Estimates for ideal, clean interfaces

{"compound": "cubic CaTe (100) on a cubic PbSe (111) substrate", "method": "surrogate r²SCAN+rVV10", "work of separation W_sep [J m⁻²]": 0.33}
{"compound": "interface between Ba (110) and SrO-terminated SrTiO3 (001) (cubic perovskite structure)", "method": "surrogate r²SCAN+rVV10", "remark": "this method failed a lab check: a work of adhesion's change between two substrates", "work of separation W_sep [J m⁻²]": 0.63}
{"compound": "rutile RuO2 (110) on a fcc Au (111) substrate", "method": "surrogate r²SCAN+rVV10", "work of separation W_sep [J m⁻²]": 1.18}
{"compound": "Fm-3m TiC(100) on P6/mmm YB2(10-11)", "method": "surrogate r²SCAN+rVV10", "work of separation W_sep [J m⁻²]": 2.76}